Properties predicted by machine learning for materials that may not exist (not calculations):

## Li3Rh2Cl8 (C2/m)
ML-r2SCAN+U+rVV10 results
ΔH_f: -1.32 eV atom⁻¹

## Tb3Hf2Ta3TiN12 (Pbca)
ML-HSE06 results
remark: 4f levels left out
predicted band gap: 1.22 eV

## PuTiIrTl (F-43m)
ML-r2SCAN results
ΔH_f: -0.39 eV atom⁻¹

## TlMnAs3S6 (P31c)
ML-r2SCAN results
hole mass: 5.0 m_0

## MnBe12Fe5SiB9 (P21/c)
ML-r2SCAN results
ΔH_f: -0.21 eV atom⁻¹

## a-ZrO2 with a FeW metal gate, with 7 interfacial O atoms per nm²
ML-r2SCAN results
remark: a learned potential made the glass; this method failed a lab check
Φ_m,eff: 4.56 eV

## hexagonal La(0001)/monoclinic ZrO2(11-1) stack
ML-r2SCAN+rVV10 with HSE06 band edges results
remark: this method failed a lab check
Schottky barrier to the conduction band: 0.66 eV

## Cr2SnSe5 (212) (P-1)
ML-r2SCAN+rVV10 results
surface energy: 0.52 J/m^2

## In2TeSe5 (P-3m1)
ML-r2SCAN+rVV10 results
predicted band gap: 0.00 eV

## Sr2PdCuIn4 (131) (Amm2)
ML-r2SCAN results
surface energy: 0.75 J/m^2

## Na3FeHP2O8 (P-1)
ML-r2SCAN+U results
shear modulus: 33.7 GPa

## Sr4Cd2As2S3 (P63/mmc), neutral S-site vacancy, S-rich
ML-r2SCAN+rVV10 results
formation energy E_f: 5.37 eV

## BaAgPoF (P4/nmm)
ML-r2SCAN+rVV10 results
hole mass: 0.55 m_0

## LiI(100)/TaB2(0001) junction, lattice match 3
ML-r2SCAN+rVV10 results
remark: this method failed a lab check
work per unit area to separate the interface into two free surfaces: 1.00 J/m^2

## YAuO2 (P2)
ML-r2SCANh results
clamped-ion dielectric permittivity ε(∞): 4.94

## HfMnCo2Pt (P4/mmm)
ML-HSE06 results
predicted band gap: 0.00 eV

## AgMg(110)/rock salt-type SrO(110) stack
ML-r2SCAN+rVV10 with HSE06 band edges results
Schottky barrier to the conduction band: 1.25 eV

## glassy SnO2–In2O3–Ga2O3 (58.2 mol% SnO2, 27 mol% In2O3, 14.9 mol% Ga2O3)
ML-r2SCAN+rVV10 results
remark: a learned potential made the glass
formation energy: -1.81 eV atom⁻¹

## Cd(0001) on LaScO3(100) (orthorhombic perovskite structure)
ML-r2SCAN+rVV10 with HSE06 band edges results
Schottky barrier to the conduction band: 2.28 eV

## monolayer GeS on Re(0001)
ML-r2SCAN+rVV10 with HSE06 band edges results
remark: this method failed a lab check
Schottky barrier to the conduction band: 0.96 eV

## Zn3Te2Cl2 (Cmcm)
ML-r2SCAN and r2SCAN+rVV10 results
static dielectric constant: 8.9

## glassy In19Si16Te52Se13 (at.%)
ML-r2SCAN with HSE06's shift results
remark: a learned potential made the glass; this method failed a lab check
predicted Tauc optical gap: 1.12 eV

## Y5PdTe4 (I4/m)
ML-r2SCAN+rVV10 results
ΔH_f: -1.43 eV atom⁻¹

## CuNiSb2Pd2S6 (P212121)
ML-r2SCAN results
average lattice thermal conductivity κ_L at 300 K without isotope scattering (Boltzmann transport equation, r2SCAN): 2.42 W m⁻¹ K⁻¹

## Mg6Au (111) (Cmcm)
ML-r2SCAN results
workfunction: 3.75 eV

## Fr2MoO4 (Pnma)
ML-r2SCAN results
remark: without LO-TO splitting
highest optical phonon frequency at Γ: 907 cm⁻¹

## CaIr2Si2 (I4/mmm)
ML-PBEsol results
shear modulus: 103 GPa

## Tl3AsCl2O11 (Cm)
ML-r2SCAN results
remark: without LO-TO splitting
highest optical phonon frequency at Γ: 1104 cm⁻¹

## La15Cu16AlO48 (R3)
ML-r2SCAN+U and HSE06 results
static dielectric constant: 34.4

## NiW4Te8 (P63mc)
ML-r2SCAN results
shear modulus: 29.5 GPa

## Si4HgSe16 (R-3m), carriers: holes
ML-HSE06 with spin-orbit coupling where it matters, averaged at 300 K, over all directions results
⟨m_h*⟩ (HSE06): 1.94 m_0

## scandium (Pm-3n), dilute solid solution of tungsten
ML-r2SCAN results
solution energy relative to the elemental solute: 1.08 eV